Surrogate-model predictions for possibly hypothetical materials (not first-principles results)

We ran ML-DFT-r2SCAN on CrGeSe3 (space group R-3) and found that its high-frequency dielectric constant ε∞ (r2SCAN) is 9.
When Co4 Hf1 Mn1 O8 (space group #216) is calculated with ML-r²SCAN+U and HSE06, the optical permittivity ε_opt is 4.6.
When Ca2 N3 V1 (space group #64) is calculated with ML-DFT-r2SCAN, the optical permittivity ε_opt is 6.4.
We ran ML-DFT-r2SCAN on Ba1 Pb2 S1 Se2 (space group #164) and found that its high-frequency dielectric constant ε∞ (r2SCAN) is 10.